A fitted model's guesses for materials that may not exist (not calculations)

With ML-DFT-r2SCAN, we obtain for Bi2RhPd3Ga4 (P-4m2) an elastic stiffness constant C13 of 91 GPa.
Calculations on ordered Zr2In0.5Al0.5 (C2/m) with ML-DFT-r2SCAN yield an elastic stiffness constant C13 of 63 GPa.
Calculations on Sc2Cu4HfGe3 (I4/mcm) with ML-DFT-r2SCAN yield an elastic stiffness constant C13 of 82 GPa.
Calculations on Sc2RhAg3Ga4 (P-4m2) with ML-DFT-r2SCAN yield an elastic stiffness constant C13 of 92 GPa.